| crystal | functional | remark | result |
|---|---|---|---|
| CdSe0.3125Te0.6875/InSb on GaSb(110) | ML-HSE06 + spin-orbit coupling | this method failed a lab check | valence band discontinuity ΔE_v (positive if higher in CdSe0.3125Te0.6875) -1.04 eV |
| AlxGa1−xN (x = 0.1875)–InxAl1−xN (x = 0.25) heterointerface (substrate: GaN(10−10)) | ML-HSE06 + spin-orbit coupling | this method failed a lab check | valence band discontinuity ΔE_v (positive if higher in Al0.1875Ga0.8125N) 0.09 eV |
| Ge/In0.6875Ga0.3125P on GaAs(001) | ML-HSE06 + spin-orbit coupling | this method failed a lab check | valence band discontinuity ΔE_v (positive if higher in Ge) 0.90 eV |
| In0.125Al0.875As0.9375P0.0625/In0.125Al0.5Ga0.375As on GaAs(001) | ML-HSE06 + spin-orbit coupling | this method failed a lab check | valence band discontinuity ΔE_v (positive if higher in In0.125Al0.875As0.9375P0.0625) -0.24 eV |
| InxGa1−xP (x = 0.1875)–AlP1−xSbx (x = 0.1875) heterointerface (substrate: GaP(110)) | ML-HSE06 + spin-orbit coupling | this method failed a lab check | valence band discontinuity ΔE_v (positive if higher in In0.1875Ga0.8125P) -0.12 eV |
| Si1−xGex (x = 0.59375)–Si1−xGex (x = 0.25) heterointerface (substrate: Ge(001)) | ML-HSE06 + spin-orbit coupling | this method failed a lab check | valence band discontinuity ΔE_v (positive if higher in Si0.40625Ge0.59375) 0.17 eV |
| InxGa1−xAs (x = 0.4375)–In0.4375Ga0.5625As0.4375P0.5625 heterointerface (substrate: GaAs(001)) | ML-HSE06 + spin-orbit coupling | this method failed a lab check | valence band discontinuity ΔE_v (positive if higher in In0.4375Ga0.5625As) 0.34 eV |
| In0.1875Al0.8125Sb/In0.0625Al0.9375As on GaSb(001) | ML-HSE06 + spin-orbit coupling | this method failed a lab check | valence band discontinuity ΔE_v (positive if higher in In0.1875Al0.8125Sb) 0.53 eV |
| AlAs0.9375Sb0.0625/In0.1875Ga0.8125As on Zn0.25Cd0.75Se(001) | ML-HSE06 + spin-orbit coupling | this method failed a lab check | valence band discontinuity ΔE_v (positive if higher in AlAs0.9375Sb0.0625) -0.42 eV |
| CdxZn1−xO (x = 0.125)–In0.375Al0.5Ga0.125N heterointerface (substrate: ZnO(0001)) | ML-HSE06 + spin-orbit coupling | this method failed a lab check | valence band discontinuity ΔE_v (positive if higher in Cd0.125Zn0.875O) 0.04 eV |
| Si–Si1−xGex (x = 0.09375) heterointerface (substrate: Ge(001)) | ML-HSE06 + spin-orbit coupling | this method failed a lab check | valence band discontinuity ΔE_v (positive if higher in Si) -0.05 eV |
| Zn0.0625Cd0.9375S0.75Se0.25–GaP1−xSbx (x = 0.3125) heterointerface (substrate: InP(001)) | ML-HSE06 + spin-orbit coupling | this method failed a lab check | valence band discontinuity ΔE_v (positive if higher in Zn0.0625Cd0.9375S0.75Se0.25) -1.43 eV |
| AlAs1−xPx (x = 0.5625)–AlxGa1−xP (x = 0.3125) heterointerface (substrate: GaP(001)) | ML-HSE06 + spin-orbit coupling | this method failed a lab check | valence band discontinuity ΔE_v (positive if higher in AlAs0.4375P0.5625) -0.04 eV |
| In0.3125Ga0.6875As0.0625Sb0.9375–AlAs1−xSbx (x = 0.5625) heterointerface (substrate: In0.75Al0.25As(110)) | ML-HSE06 + spin-orbit coupling | this method failed a lab check | valence band discontinuity ΔE_v (positive if higher in In0.3125Ga0.6875As0.0625Sb0.9375) 0.91 eV |
| In0.5Ga0.5Sb/In0.6875Al0.3125Sb on In0.25Al0.75Sb(001) | ML-HSE06 + spin-orbit coupling | this method failed a lab check | valence band discontinuity ΔE_v (positive if higher in In0.5Ga0.5Sb) 0.07 eV |
| Si0.09375Ge0.90625/Si0.3125Ge0.6875 on Ge(001) | ML-HSE06 + spin-orbit coupling | this method failed a lab check | valence band discontinuity ΔE_v (positive if higher in Si0.09375Ge0.90625) 0.12 eV |
| GaAs–Hg0.3125Zn0.3125Mg0.375Se heterointerface (substrate: GaAs(001)) | ML-HSE06 + spin-orbit coupling | this method failed a lab check | valence band discontinuity ΔE_v (positive if higher in GaAs) 0.73 eV |
| In0.8125Al0.125Ga0.0625As–InAs heterointerface (substrate: InP(001)) | ML-HSE06 + spin-orbit coupling | this method failed a lab check | valence band discontinuity ΔE_v (positive if higher in In0.8125Al0.125Ga0.0625As) -0.12 eV |
| GaSb–GaAs1−xSbx (x = 0.9375) heterointerface (substrate: InP(110)) | ML-HSE06 + spin-orbit coupling | this method failed a lab check | valence band discontinuity ΔE_v (positive if higher in GaSb) 0.05 eV |
| Zn0.375Cd0.625Se/In0.875Al0.0625Ga0.0625P on InP(110) | ML-HSE06 + spin-orbit coupling | this method failed a lab check | valence band discontinuity ΔE_v (positive if higher in Zn0.375Cd0.625Se) -0.37 eV |
| ZnxMg1−xS (x = 0.875)–AlxGa1−xP (x = 0.25) heterointerface (substrate: In0.125Ga0.875P(001)) | ML-HSE06 + spin-orbit coupling | this method failed a lab check | valence band discontinuity ΔE_v (positive if higher in Zn0.875Mg0.125S) -1.07 eV |
| InxAl1−xN (x = 0.25)–Mg0.375Cd0.0625Zn0.5625O heterointerface (substrate: AlN(0001)) | ML-HSE06 + spin-orbit coupling | this method failed a lab check | valence band discontinuity ΔE_v (positive if higher in In0.25Al0.75N) 0.06 eV |
| Si1−xGex (x = 0.25)–Si1−xGex (x = 0.75) heterointerface (substrate: Si0.78125Ge0.21875(001)) | ML-HSE06 + spin-orbit coupling | this method failed a lab check | valence band discontinuity ΔE_v (positive if higher in Si0.75Ge0.25) -0.52 eV |
| Al0.125Ga0.875Sb/In0.375Al0.625Sb on GaSb(001) | ML-HSE06 + spin-orbit coupling | this method failed a lab check | valence band discontinuity ΔE_v (positive if higher in Al0.125Ga0.875Sb) 0.10 eV |